Estimates, from a fitted model

Columns: ML-estimated formation enthalpy per atom [eV/atom]; ML-estimated bulk modulus [GPa]; ML-estimated thermal conductivity k [W/(cm K)]; ML-estimated Young modulus [GPa]; ML-estimated Debye temperature θ_D [kelvins]
Er<sub>3</sub>Ga<sub>2</sub> -0.61, 66, 0.0330, 90, 231
NaNdH<sub>4</sub> -0.51, 37.6, 0.0326, 65, 378
cubic gadolinium dichloride (space group Fd-3m, #227) -2.37, 33.6, 0.0190, 41, 204
SrSi<sub>2</sub>I<sub>2</sub>O<sub>2</sub> -1.79, 24.4, 0.0188, 38, 197
Zr<sub>2</sub>ErCl<sub>11</sub> -2.18, 14.0, 0.0099, 22, 182
O11Pr2Rb4Se2 -2.16, 60, 0.0134, 73, 306
Ir<sub>0.91</sub>Se<sub>1.6</sub>O<sub>0.4</sub> -0.43, 124, 0.0438, 120, 238
Co3Fe2(SiO4)3 (space group Ia-3d) -2.23, 166, 0.0494, 200, 633
Ge<sub>3</sub>Cr -0.03, 106, 0.085, 170, 407
ScDy2 -0.08, 45.0, 0.093, 65, 207
IrGa<sub>3</sub>ScSe<sub>3</sub>S<sub>5</sub> -0.98, 48.8, 0.0200, 62, 250
selenium tetrafluoride -1.68, 10.8, 0.0128, 18, 184
Au<sub>2</sub>Li -0.37, 100, 0.74, 70, 181
Ni(BH4)2 -0.02, 19.3, 0.0443, 27, 360
In2HgO4 -1.51, 155, 0.067, 120, 296
Tl<sub>2</sub>K<sub>3</sub>F<sub>9</sub> -2.43, 35.4, 0.0142, 36, 212